MgMn4S5 in No. 166 by ML-r²SCAN → effective mass of holes 0.95 m₀
Cs2NaScAs2 in No. 2 by ML-r²SCAN+rVV10 → effective mass of holes 2.20 m₀
Y2CoMnO6 in No. 14 by ML-r²SCAN+U → effective mass of holes 2.28 m₀
K9Mn2Ga2Cu5Se12 in No. 23 by ML-r²SCAN+rVV10 → effective mass of holes 3.8 m₀
CsAgMnCl4 in P21/m by ML-r²SCAN+rVV10 → effective mass of holes 3.11 m₀
CsHgRhBr6 in P312 by ML-r²SCAN+rVV10 → effective mass of holes 7.5 m₀
LiFeS2 in No. 122 by ML-r²SCAN → effective mass of holes 1.59 m₀
Tl3VO4 in No. 173 by ML-r²SCAN → effective mass of holes 1.52 m₀
KAgTeBr6 in No. 149 by an ML model of a calculation of effective masses (r²SCAN on HSE06's structure, without spin-orbit coupling) → average hole effective mass 7.8 m₀
Ba2Sr3Hg5F20 in P21 by ML-r²SCAN → effective mass of holes 10.0 m₀
RbBa4Sb3O in I4/mcm by ML-r²SCAN+rVV10, averaged at 300 K → average hole effective mass 1.07 m₀
Rb2KBiBr6 in P21/c by ML-r²SCAN+rVV10 → effective mass of holes 8.4 m₀
Na2LiCuTe2 in No. 72 by ML-r²SCAN+rVV10 → effective mass of holes 0.76 m₀
Ba2ScFe3O8 in P4/mmm by ML-r²SCAN+U → effective mass of holes 0.84 m₀
Pb2V2O7 in No. 166 by ML-r²SCAN → effective mass of holes 1.93 m₀
CH4AgClN2S in No. 5 by ML-r²SCAN+rVV10 → effective mass of holes 1.92 m₀
NdAg2BiO2Se2 in No. 123 by ML-r²SCAN → effective mass of holes 0.74 m₀
Rb2LiVS4 in No. 70 by ML-r²SCAN+rVV10 → effective mass of holes 1.97 m₀
Sr3Mn2WO9 in C2/m by ML-r²SCAN+U → effective mass of holes 0.72 m₀
BaCaZnSn in No. 216 by ML-r²SCAN → effective mass of holes 0.192 m₀
Si12H11N3O in P21 by ML-r²SCAN+rVV10 → effective mass of holes 2.28 m₀
Sr2ZnF6 in No. 97 by ML-r²SCAN → effective mass of holes 5.2 m₀
Mo7Pt2W7Se32 in P1 by ML-r²SCAN+rVV10 → effective mass of holes 1.64 m₀
Cd3Mn3(TeO6)(PO4)2 in No. 150 by ML-r²SCAN+U → effective mass of holes 8.3 m₀